Values estimated by a neural network for real and hypothetical materials.

## Lu3Zr on amorphous Al2O3
ML-r²SCAN results
remark: a learned potential made the glass; this method failed a lab check
effective work function: 3.42 eV

## BeRu/amorphous HfO2 interface
ML-r²SCAN results
remark: a learned potential made the glass; this method failed a lab check
effective work function: 4.10 eV